Estimates, from a fitted model

# ML-estimated formation enthalpy [eV/atom]; ML-estimated thermal conductivity [W/(cm K)]; ML-estimated highest zone-center phonon frequency [cm^-1]; ML-estimated shear modulus G [gigapascals]
orthorhombic Rb3VO4 (rubidium orthovanadate) (Pmn21) = -2.33, 0.011, 860, 11.9
WAlNa5O7 = -2.36, 0.019, 810, 41.1
AsH3CO3F6 = -1.68, 0.010, 2600, 7.3
SnRb3Br5 = -1.60, 0.0040, 140, 5.9
Ce3Ca5 = -0.03, 0.08, 160, 9.8
CoH6SeO7 = -1.02, 0.017, 3000, 17.4
Cd0.997Ca0.003O = -1.34, 0.076, 290, 49.6
NaH0.6F0.4 = -1.36, 0.045, 870, 22.2
Ni3P2 = -0.53, 0.20, 430, 63
CuGa (Fd-3m) = -0.14, 0.66, 250, 47.3
FeLiBr4 = -1.05, 0.016, 330, 8.1
EuMn4Si8 = -0.38, 0.063, 470, 100
Er2O12W3 = -2.75, 0.024, 980, 35.7
Fe3C2 = 0.06, 0.14, 760, 99
GdO3Y = -3.86, 0.029, 620, 73
RhCoBa3O6 = -2.22, 0.016, 630, 41.1
Ga2Te = -0.27, 0.14, 210, 20.8
hexagonal Zr2CrAl3 (P63/mmc) = -0.47, 0.057, 390, 76
Ir3Cr5 = -0.11, 0.13, 290, 127
CaAu12O19 = -0.31, 0.066, 660, 42.2
FeHgCl5 = -0.90, 0.010, 380, 8.4
NiH2 (nickel dihydride) = 0.01, 0.40, 1200, 60
EuCs2LiBr6 = -2.05, 0.0068, 220, 7.8
Mg4Ce = -0.10, 0.14, 280, 20.4
PrMn5 = -0.08, 0.029, 260, 43.4
CdNaN = -0.01, 0.058, 380, 39.8
EuFeS3 = -1.34, 0.018, 370, 31.6
hexagonal NiSn3Pr2 (P6/mmm) = -0.78, 0.10, 200, 38.3
ReKF8 = -2.33, 0.011, 800, 10.3
Ge0.98Ti0.02S2 = -0.45, 0.039, 450, 14.2
Zr0.77Ti0.23S3 = -1.51, 0.033, 550, 26.3
Zr13Ir6Pt9 = -1.07, 0.10, 220, 65